Surrogate-model predictions

compound, method, remark, work of separation [J/m²]
In(101) (I4/mmm) on top of KMgF3(100) (Pm-3m), ML-predicted r²SCAN+rVV10, this method failed a lab check: work of separation, 0.2
P3221 SiO2(01-11) on Pnma Sn2S3(001), ML-predicted r²SCAN+rVV10, -, 0.7
Fm-3m Ir(100) on P63/mmc Os(0001), ML-predicted r²SCAN+rVV10, -, 6.1
LuRh2(100) (Fd-3m) on top of MgS(100) (Fm-3m), ML-predicted r²SCAN+rVV10, this method failed a lab check: work of separation, 1.5
Pm-3m HfRu(100) on P63/mmc Pt2B(0001), ML-predicted r²SCAN+rVV10, -, 5.1
VRh3(111) (Pm-3m) on top of Ti3AlC2(0001) (P63/mmc), ML-predicted r²SCAN+rVV10, -, 5.3
AuSn(10-10) (P63/mmc) on top of LiI(111) (Fm-3m), ML-predicted r²SCAN+rVV10, this method failed a lab check: work of separation, 0.4
ScNi2(111) (Fd-3m) on top of Hf2Ge(101) (I4/mcm), ML-predicted r²SCAN+rVV10, -, 3.8
Ta5N6(0001) (P63/mcm) on top of YMg(111) (Pm-3m), ML-predicted r²SCAN+rVV10, -, 3.7
Cd(0001) on wurtzite-structured GaN(10−10), ML-predicted r²SCAN+rVV10, this method failed its lab check, 1
SrF2(110) (Fm-3m) on top of BaTe2(112) (I4/mcm), ML-predicted r²SCAN+rVV10, -, 0.5
P-3m1 MgAl2C2(0001) on Fdd2 PdF4(110), ML-predicted r²SCAN+rVV10, -, 3.8